Output of a DFT surrogate for real and hypothetical materials (not first-principles results):

Within ML-r2SCAN, the orthorhombic K2PtAs2 (100) surface in #63 is found to have an ionisation energy of 2.4 eV. the tetragonal SrNi3O4 (100) surface in #139 was studied in ML-r2SCAN, where its ionisation energy equals 3.5 eV. Within ML-r2SCAN, the (010) surface of Ce2CuSbS5 in Ima2 is found to have an ionisation energy of 4.8 eV. the monoclinic C4H4N2S2 (010) surface in #14 was studied in ML-r2SCAN, where its ionisation energy equals 5.4 eV. the monoclinic TaCrO5 (10-1) surface in #15 was studied in ML-r²SCAN+U, where its ionisation energy equals 7.1 eV. the monoclinic TlSbTeO6 (001) surface in #4 was studied in ML-r²SCAN+rVV10, where its ionisation energy equals 6.5 eV. The (0001) surface of Li3Bi2I6H3 in P-3m1 was studied in ML-r²SCAN+rVV10, where its ionisation energy equals 6.2 eV. The (33-1) face of monoclinic barium gallate (BaGa2O4) in #9 was studied in ML-r2SCAN, where its ionisation energy equals 5.4 eV.